Surrogate-model predictions for materials that may not exist (not first-principles results)

When monoclinic CH8BeF4LiNO (#14) is calculated with ML-r²SCAN+rVV10, the bulk modulus K is 22.9 GPa.
When Mo$_4$PdAu$_3$Sb$_2$ (P$\bar{3}$m1) is calculated with ML-r2SCAN meta-GGA, the bulk modulus K is 140 GPa.
We ran ML-r2SCAN meta-GGA on MnTaN2 (Cm) and found that its bulk modulus K is 210 GPa.
When YPdNiAu (Pmmm) is calculated with ML-r2SCAN meta-GGA, the bulk modulus K is 135 GPa.
We ran ML-r2SCAN meta-GGA on Sr11InSb9 (P-31m) and found that its bulk modulus K is 32.6 GPa.
When In$_3$Sn$_2$Ge$_5$Au$_5$ (F$\bar{4}$3m) is calculated with ML-r2SCAN meta-GGA, the bulk modulus K is 75 GPa.
We ran ML-DFT (PBEsol) on Ti2Ir5Ge (Pbam) and found that its bulk modulus K is 288 GPa.
We ran ML-r2SCAN meta-GGA on SrCr$_2$Se$_4$ (Pmmn) and found that its bulk modulus K is 53 GPa.